Surrogate-model predictions

Task: estimate the surrogate r2SCAN+rVV10 result for orthorhombic Cu3Sn (001)/rutile RuO2 (101).
Answer: work of separation per unit area 1.42 J m⁻²

Task: estimate the surrogate r2SCAN+rVV10 result for AlB2-type ThNi2 (10-10)/tetragonal Zr3Te (101).
Answer: work of separation per unit area 3.65 J m⁻²

Task: estimate the surrogate r2SCAN+rVV10 result for cubic YIr2 (111)/CsCl-type NdCd (100).
Answer: work of separation per unit area 3.46 J m⁻²

Task: estimate the surrogate r2SCAN+rVV10 result for α-Ti3AlC2 (0001)/γ′-Cu3Al (100).
Answer: work of separation per unit area 4.11 J m⁻²